Estimates, from a fitted model

# ML-estimated linear thermal expansion coefficient [10⁻⁶/K]; ML-estimated thermal conductivity κ [W/(m K)]; ML-estimated Debye characteristic temperature [K]
Sb4Si3O12 (No. 220) | 8.5 3.62 407
Ca3Tb3Si2As3O19 | 7.6 1.93 466
Bi6Te2S15 | 14.5 0.79 182
SnZn3 (No. 63) | 25.6 69 215
OsCr | 8.1 28.5 421
Mg0.23Cd0.77 | 29.1 70 188
Co1.9Ni0.1O | 12.1 9.3 405
FeY2O4 | 7.1 3.56 447
Nb0.4Mn0.6 | 12.5 7.7 399
CdSb2O4 (No. 227) | 9.6 1.82 224
Ru2CoSb | 10.5 35.2 343
CaMgGe2O6 | 9.0 5.4 519
InK5O4 | 23.8 2.08 279
FeCO3F | 12.6 5.1 453
Pt0.5Sn0.5O2 | 4.5 28.6 459
Nb2O7Sn | 3.9 3.19 476
KCrGe2O6 | 9.6 3.43 463
Pnnm Co1.4Rh0.6N | 10.4 11.6 425
V4SiC4 | 8.1 20.2 821
Ga3In | 22.9 54 193
NaIn2Se4 | 17.0 1.22 162
MoBa2O5 | 13.6 1.64 313
Fe2.25Ni0.75Si | 11.5 17.9 427
Sc2CIn | 10.0 27.5 422